Estimated by a model fitted to DFT

Formula, Case, Functional, E_bind (isolated defects minus complex) for V_S⁰ + Niᵢ⁺¹ -> (V_S–Niᵢ)⁺¹ [eV]
2H-WS₂, complex of a vacancy on the sulfur sublattice and interstitial nickel (V_S–Niᵢ), ML-HSE06, 0.71